Properties predicted by machine learning.

ML-hybrid DFT (HSE06) run on ErMo(PO4)2 in No. 164 finished: high-frequency dielectric constant ε∞ = 3.11